Surrogate-model predictions

We ran ML-r2SCAN+rVV10 on tetragonal Ti₂N(110) grown on t-ZrO₂(101) (remark: this method failed a lab check: work of separation) and found that its work of interfacial separation is 2.41 J m⁻².

We ran ML-r2SCAN+rVV10 on P6222 NbSi2(10-10) on Fm-3m Co2MnAl(110) and found that its work of interfacial separation is 3.56 J m⁻².

When pyrochlore Lu₂Sn₂O₇(110) grown on γ-Sr₂GeSe₄(100) is calculated with ML-r2SCAN+rVV10, the work of interfacial separation is 1.05 J m⁻².

We ran ML-r2SCAN+rVV10 on V(110) on CaMoO4(001) (scheelite structure) (remark: this method failed a lab check: a work of adhesion's change between two substrates) and found that its work of separation (WoS) is 2.57 J m⁻².

When I4/mcm Ni2B(110) on I4/mmm NbPd3(112) is calculated with ML-r2SCAN+rVV10, the work of interfacial separation is 4.02 J m⁻².

When P-31m Ta2N(0001) on Pnnm PtGe2(101) is calculated with ML-r2SCAN+rVV10, the work of interfacial separation is 3.99 J m⁻².

When tetragonal FePt(100) grown on hexagonal Ru(10-10) is calculated with ML-r2SCAN+rVV10, the work of interfacial separation is 4.44 J m⁻².

We ran ML-r2SCAN+rVV10 on Pm-3m ScPd3(100) on P4/nmm BaHBr(001) (remark: this method failed a lab check: work of separation) and found that its work of interfacial separation is 0.73 J m⁻².

When Cmcm ZrGe2(010) on Fd-3m PrPt2(100) is calculated with ML-r2SCAN+rVV10, the work of interfacial separation is 3.42 J m⁻².

When monoclinic Cu₆Sn₅(001) grown on face-centered cubic Rh(100) is calculated with ML-r2SCAN+rVV10, the work of interfacial separation is 3.71 J m⁻².

We ran ML-r2SCAN+rVV10 on Fddd RuAl2(101) on Pnma TlAgTe(100) and found that its work of interfacial separation is 1.15 J m⁻².

We ran ML-r2SCAN+rVV10 on Cu3Au-type VIr₃(110) grown on pyrochlore-type La₂Zr₂O₇(110) (remark: this method failed a lab check: work of separation) and found that its work of interfacial separation is 1.71 J m⁻².